Estimates, from a fitted model

ML-estimated heat of formation [eV/at.]
MnH₂ = -0.12
B4Ta2O11 = -2.82
SeO = -0.55
GaO₁₂ = -0.19
La₈MnGe₇ = -0.91
Ag₃PS₃ = -0.23
TiPb2 = -0.13
GeNi₂ = -0.31
YbTmO₃ = -3.88
PO2 = -2.17
NdGa₃S₄ = -1.35
GdCo₃Si₂ (space group P6/mmm, hexagonal) = -0.65
As5LuO23W3 = -1.90
Y2Sn3 = -0.75
COs = 0.12
CBr = 0.10
O₉P₂S₂ = -1.76
FeSe₁.₁₉₇Cu₀.₁₃₃ = -0.38
IrZn₃ = -0.26
CeC = -0.47
KSn₃I₇ = -0.69
CsIF₂ (space group R3̄m, rhombohedral) = -1.99
LaRh6 = -0.21
TaGe = -0.33